These calculated values have been blurred a little, so none is exact.

At the approximate DFT-r2SCAN level, the segregation energy at the deepest site for the W host with Pd solute at T = 400 K is -1.72 eV.
For Li in Ru at 700 K, we find the approximate DFT-r2SCAN segregation energy at the deepest site to be -0.61 eV.
For the segregation energy at the deepest site for the Cu host with Sb solute at T = 600 K, the approximate DFT-r2SCAN value is about -0.96 eV.
The approximate DFT-r2SCAN segregation energy at the deepest site for Pb in Au at 650 K is -0.73 eV.
In the approximate DFT-r2SCAN description of the Rh host with Sn solute at T = 400 K, the segregation energy at the deepest site is about -0.68 eV.
Turning to the Ag host with Sc solute at T = 550 K, the approximate DFT-r2SCAN segregation energy at the deepest site amounts to -0.1 eV.
In approximate DFT-r2SCAN, the segregation energy at the deepest site associated with the Pt host with Hg solute at T = 500 K is -0.45 eV.
